Surrogate-model predictions

1. tetragonal titanium aluminide (001) on top of tetragonal copper(I) sulfide (101): estimated r2SCAN+rVV10 (remark: this method failed a lab check: work of separation) work of separation W_sep 4.02 J m-2